These calculated values have been blurred a little, so none is exact

We ran approximate HSE06 on H at an interstitial site with La at a site normally held by Hf as its nearest neighbour in monoclinic HfO2 and found that its binding energy in the neutral charge state is 4.93 eV.
When a nearest-neighbor pair of Y at an Al site and C in place of one O atom in sapphire (Al2O3) is calculated with approximate HSE06, the charge-conserving binding energy for C_O(-1) + Y_Al(0) → C_O–Y_Al(-1) is 0.03 eV.